Predictions of a model fitted to DFT for materials that may not exist

Calculations on a neutral Fe vacancy in GaFeB [Cmmm, no. 65] (Fe-rich) with ML-DFT-r2SCAN yield an E<sub>f</sub> of 1.59 eV. With ML-r2SCAN+rVV10, we obtain for ZnCaK<sub>4</sub>Cl<sub>8</sub>(110) [Cm, no. 8] a γ<sub>surf</sub> of 0.28 J/m^2. Calculations on Ni<sub>2</sub>CoZnO<sub>6</sub> [P2<sub>1</sub>/c, no. 14] with ML-r2SCAN+U yield an E<sub>f</sub> of -1.08 eV atom⁻¹. With ML-HSE06 with spin-orbit coupling where it matters, averaged at 300 K, over all directions, we obtain for AlYBa<sub>2</sub>S<sub>5</sub> [Cmc2<sub>1</sub>, no. 36] a direction-averaged hole mass from HSE06 of 1.38 m_0.